## Ni3 S4 Si1 (I-42m)
ML-DFT (r2SCAN) results
bulk modulus B_0: 100 GPa